Estimates, from a fitted model

Columns: ML-estimated fundamental band gap [eV]; ML-estimated Debye temperature Θ_D [K]; ML-estimated enthalpy of formation [eV/atom]; ML-estimated shear modulus [GPa]; ML-estimated high-frequency dielectric constant
LiYbZn3S4 is 1.98, 306, -1.34, 30.0, 5.6
Cu2Zn0.89Cd0.11SnS4 is 1.49, 303, -0.59, 28.8, 7.3
Ba3Ta2Mg0.8Cd0.2O9 is 4.29, 399, -3.28, 80, 4.18
SrCl0.05Br1.95 is 6.35, 177, -2.50, 11.7, 3.06
Zn2SnS4 is 2.59, 276, -0.79, 22.6, 5.5
FeHo2O4 is 2.46, 379, -3.21, 57, 4.02
Na2DyCuS3 is 2.29, 298, -1.53, 26.9, 5.1
Ba0.84Sr0.16Si2 is 1.21, 305, -0.47, 28.0, 11.2